None of the values below was calculated or measured; each is a machine-learned estimate of what the named method would yield. Some random noise has been added.

For the relaxed separation work of an overlayer of V(110) on LaAlO₃(112̄0) with carbon at 13.6 atoms per nm² at the buried interface (remark: this method failed a lab check: a work of adhesion's change between two substrates), estimated r²SCAN+rVV10 yields about 1.1 J m-2.
System: the defect in diamond-cubic germanium made by adding interstitial gold to a single Ga4V defect (remark: all defects neutral); functional: estimated HSE; binding energy of the added interstitial: 4.5 eV.
For the pairing energy (neutral pair from neutral constituents, energy cost of separating the pair) for the Ni–Se complex (Ni(Si)–Se(Si)) in silicon, the estimated HSE value is about 2.3 eV.
The relaxed separation work (lower of the values for leaving the impurity on the film or on the substrate) that estimated r²SCAN assigns to a layer of Cr(110) on a substrate of N-terminated ε-TaN-type TaN(112̄1) with chlorine at 1/2 monolayer coverage sandwiched between them (remark: not checked against measurements) is 0.2 J m-2.
With exchange and correlation described by estimated HSE, the Eb for neutral pair from neutral constituents (isolated defects minus complex) for Al_Si-Sc_Ge in zinc-blende SiGe (chemically ordered alloy) is 0.82 eV.
The value we adopt for the estimated r²SCAN best-site segregation energy (interface minus semiconductor interior) of Eu on Si(001) with a single copper interstitial at the interface (remark: an idealized interface) is -3.5 eV.
For the Pt₃Sn(111)/S-terminated Ti₂SC(0001) interface with 13.0 atoms of boron per square nanometre (remark: not checked against measurements), the relaxed separation work at the estimated r²SCAN level of theory is 1.2 J m-2.
Estimated complex binding energy (neutral defects, energy released on pairing) for the complex formed by a Sc monovacancy and Mg on the Sc site in cubic Sc₂O₃ (estimated HSE): -1.3 eV.
Estimated binding energy of the complex (positive if bound) for neutral pair from neutral constituents for a nearest-neighbor Ni$_{i}$–Fe$_{i}$ pair in cubic yttria (estimated HSE): 1.1 eV.
The segregation energy per atom (most stable interface position minus a position inside the semiconductor) for a single palladium interstitial at the plane of contact between Ag (fcc) and Si(110) (remark: an idealized interface), according to estimated r²SCAN, is about -1.5 eV.
The separation energy per unit area (after relaxation, impurity kept on the side that minimizes the energy) obtained with estimated r²SCAN for a film of Pt₃Sn(111) on S-terminated Ti₂SC(0001) with 8.7e14 aluminum atoms per square centimetre at the interface (remark: not checked against measurements) is 2.1 J m-2.
Next is a defect pair of interstitial Co and In replacing Si (Coᵢ–In_Si) in 4H-SiC, where estimated HSE puts the binding energy (positive = bound) for neutral pair from neutral constituents at 2.33 eV.
Estimated HSE predicts the binding energy of the complex (positive = bound) for neutral defects for a defect pair of a substitutional Ta atom and the Na interstitial in diamond-cubic germanium to be 0.48 eV.
When the nearest-neighbour configuration of aluminum on the Te sublattice and one cadmium atom in place of a host Te atom in monolayer MoTe₂ is treated with estimated HSE, the defect binding energy (pair and separate parts all uncharged, positive means bound) is 1.16 eV.
Entry for the complex formed by S at the O position and a Na interstitial defect in θ-Al2O3: estimated HSE binding energy (energy cost of separating the pair) for neutral pair from neutral constituents = -0.2 eV.
Q: What is the estimated r²SCAN interfacial segregation energy for tellurium at a site normally held by Si at the junction of Hf₅Si₃ (Mn5Si3 type) and Si(111) (remark: an idealized interface)? A: -1.4 eV.
